Na₁₄Be₂O₉ in P3̄, #147; ML-r2SCAN + spin-orbit coupling; conduction-band spin splitting 0.0 meV
ordered KTe₀.₁₂₅Se₀.₈₇₅SAu₃ in R3, #146; ML-r2SCAN + spin-orbit coupling; conduction-band spin splitting 0.3 meV
CoGeS in P21/c; ML-r2SCAN + spin-orbit coupling; conduction-band spin splitting 0.0 meV
Li₂Mo₄O₁₃ in P1̄, #2; ML-r2SCAN + spin-orbit coupling; conduction-band spin splitting 0.0 meV
NaLi₂ScBr₆ in R3̄, #148; ML-r2SCAN + spin-orbit coupling; conduction-band spin splitting 0.0 meV
Sr₄Cd₃SnCl₁₆ in P2/m, #10; ML-r2SCAN + spin-orbit coupling; conduction-band spin splitting 0.0 meV
CsTa₂TlCu₄Te₈ in Immm, #71; ML-r2SCAN + spin-orbit coupling; conduction-band spin splitting 0.0 meV
SrP2Ta2O9 in P21/m; ML-r2SCAN + spin-orbit coupling; conduction-band spin splitting 0.0 meV
C₁₇H₁₀SN₃O₂ in P2₁/c, #14; ML-r2SCAN + spin-orbit coupling; conduction-band spin splitting 0.0 meV
Cu₉Sn₄GeO₁₉ in Cmmm, #65; ML-r2SCAN + spin-orbit coupling; conduction-band spin splitting 0.0 meV
FrCu₂NbS₄ in Ama2, #40; ML-r2SCAN + spin-orbit coupling; conduction-band spin splitting 3.8 meV
Ra₃Sr₂Ga₅Sb₅O₅ in C2/c, #15; ML-r2SCAN + spin-orbit coupling; conduction-band spin splitting 0.0 meV
C₇H₁₀N₆O₈Po in P1̄, #2; ML-r2SCAN + spin-orbit coupling; conduction-band spin splitting 0.0 meV
CsH₆C₈O₃F in P1̄, #2; ML-r2SCAN + spin-orbit coupling; conduction-band spin splitting 0.0 meV
Cs2LiVSe4 in Fddd; ML-r2SCAN + spin-orbit coupling; conduction-band spin splitting 0.0 meV
C5H7BBrNO2 in Pc; ML-r2SCAN + spin-orbit coupling; conduction-band spin splitting 0.0 meV
K₃V(O₂)₄ in I4̄2m, #121; ML-r2SCAN + spin-orbit coupling; conduction-band spin splitting 0.0 meV
Ag₃TlTiS₄ in P4̄3m, #215; ML-r2SCAN + spin-orbit coupling; conduction-band spin splitting 48.7 meV
Zr₃Cu₃Bi₄ in I4̄3d, #220; ML-r2SCAN + spin-orbit coupling; conduction-band spin splitting 1.6 meV
HfTa8Pt8AuAl9 in P31m; ML-r2SCAN + spin-orbit coupling; conduction-band spin splitting 3.3 meV
C10H14Cl2F8O3 in P-1; ML-r2SCAN + spin-orbit coupling; conduction-band spin splitting 0.0 meV
Ba₃Pb₂Cl₁₀ in R3̄m, #166; ML-r2SCAN + spin-orbit coupling; conduction-band spin splitting 0.0 meV
TlPaOBr₄ in C2/m, #12; ML-r2SCAN + spin-orbit coupling; conduction-band spin splitting 0.0 meV
Y₂GeWO₈ in I4̄, #82; ML-r2SCAN + spin-orbit coupling; conduction-band spin splitting 1.3 meV